Formula & Space group & System & Functional & Remark & Result \\
\hline
Zr$_{4}$NiRu & No. 97 & (112)-oriented surface & ML-RPBE & - & OH adsorption energy (RPBE) -2.08 eV \\
GaSb/Hg$_{0.1875}$Mg$_{0.8125}$Se$_{0.6875}$Te$_{0.3125}$ on a (001) Hg$_{0.625}$Zn$_{0.375}$Te substrate & - & - & ML-HSE06+SOC & this method failed a lab check & valence band offset ΔE$_{v}$ (positive if lower in Hg$_{0.1875}$Mg$_{0.8125}$Se$_{0.6875}$Te$_{0.3125}$) 1.43 eV \\
weberite-type Sm$_{3}$TaO$_{7}$ & No. 20 & - & ML-r2SCAN & 4f levels left out & estimated energy gap 4.05 eV \\
Lu3InC & Cmcm & (001) surface & ML-RPBE & - & RPBE adsorption energy of N -2.29 eV \\